Calculated results with some random noise added

Crystal, Symmetry, Case, Method, Remark, Result
α-quartz SiO2, -, nearest-neighbor pair of a vacant oxygen site and a Mg_Si substitution, approximate HSE06, -, E(+1/0) − E_VBM 1.3 eV
bulk 2H-MoS2, -, P on the S sublattice and Ti at a site normally held by Mo on neighbouring sites, approximate HSE06, -, binding energy (positive if they attract) (P_S(-1) + Ti_Mo(0) → P_S–Ti_Mo(-1)) -0.47 eV
GaSb, F-43m, "Li on interstitial sites, q = +1, zinc-blende", approximate r2SCAN, -, hopping barrier for long-range diffusion (in all three dimensions) 0.56 eV
La2O3, -, "Fe_La-V_La pair with charge -3, hexagonal, unpaired electrons: 5", approximate HSE06, -, migration barrier (within the (0 0 1) plane) 1.53 eV
cubic Y2O3, Ia-3, Al on Y's site next to a vacancy of Y, approximate HSE06, the host may rearrange around Al_Y–v_Y(0), complex binding energy for total charge 0 0.64 eV
monoclinic HfO2, -, 1NN complex of an extra N atom between lattice sites with a single S atom replacing O, approximate HSE06, S_O–N_i(+5) can rearrange into a lower defect; S_O–N_i(+5) may not be converged; S_O–N_i(+3) can rearrange into a lower defect; S_O–N_i can rearrange into a lower defect; a level of S_O–N_i may be missing, transition level below conduction band (+5/+3) 3.81 eV
silicon, -, nearest-neighbor pair of a Te atom occupying a Si site and a Se_Si substitution, approximate HSE06, -, +1/0 thermodynamic level (from VBM) 1.16 eV
theta-Al2O3, C2/m, nearest-neighbour pair of the O vacancy and Hf substituting for Al, approximate HSE06, Hf_Al–v_O(+3) has rearranged away from the named sites, energy gain upon Hf_Al(+1) + v_O(+2) → Hf_Al–v_O(+3) -1.06 eV